Machine-learning estimates, not calculations

Formula & Space group & Case & Functional & Remark & Result \\
\hline
bixbyite Y$_{2}$O$_{3}$ & - & H-Se pair (H$_{i}$–Se$_{O}$) & surrogate HSE06 & shallow levels aren't counted & (5+/3+) transition level above the valence band 0.1 eV \\
beta-Ga2O3 & C2/m & In on Ga's site next to interstitial Mn & ML-HSE06 & - & pairing energy (positive means attraction) for Fermi level at the host's own trapped hole's level -0.09 eV \\
3C-SiC & - & N-Cr pair (N$_{C}$–Cr$_{C}$) & ML-HSE06 & shallow levels aren't counted & (2+/+) double donor level above the valence band 1.07 eV \\
HfZrO4 & Pc & O on Hf's site next to Sr on Hf's site, an ordered alloy & surrogate HSE06 & - & pairing energy (positive means attraction) for (O$_{Hf}$–Sr$_{Hf}$) (q = -4) from O$_{Hf}$ (q = -2) + Sr$_{Hf}$ (q = -2) 0.45 eV \\
monoclinic HfO$_{2}$ & - & N-Al pair (N$_{i}$–Al$_{Hf}$) & surrogate HSE06 & shallow levels aren't counted & (2+/+) double donor level below the conduction band 3.97 eV \\
monoclinic ZrO$_{2}$ & P2$_{1}$/c & In-B pair (In$_{Zr}$–B$_{Zr}$) & ML-estimated HSE06 & - & pairing energy (positive means attraction) for (B$_{Zr}$–In$_{Zr}$) (q = +2) from B$_{Zr}$ (q = +2) + In$_{Zr}$ (q = 0) 1.07 eV \\
TiO$_{2}$ & I4$_{1}$/amd & Zn$_{i}$ diffusion, anatase, net charge 0 & ML-predicted r2SCAN & - & migration barrier 0.7 eV \\
wurtzite BeO & - & Ni-Be pair (Ni$_{i}$–Be$_{i}$) & surrogate HSE06 & - & pairing energy (positive means attraction) for Fermi energy at the conduction band edge 0.07 eV \\